a-Zr0.68N0.32 (mass density 2.305 g cm⁻³) | ML-r²SCAN+rVV10 (remark: a learned potential made the glass) | Young's modulus E 148 GPa
rhombohedral ZnMnSe2(0001) (space group R3m, No. 160) | ML-r²SCAN+rVV10 | IP 5.78 eV